Output of a DFT surrogate for real and hypothetical materials (not simulated directly).

- tetragonal Ca2Zn4Cu3Ge [P-4m2]: ML-r2SCAN solar absorptance of an opaque sample 26 %